# Estimates from a network trained on simulations

Within ML-r2SCAN+U, DyAu3Fe4O12 (Im-3, no. 204) (T/K = 300) is found to have a lattice thermal conductivity of 3.9 W/(m K).

Cu2CdSnTe2S2 (C2, no. 5) (T/K = 300) was studied in ML-r2SCAN+rVV10, where its lattice thermal conductivity equals 4.3 W/(m K).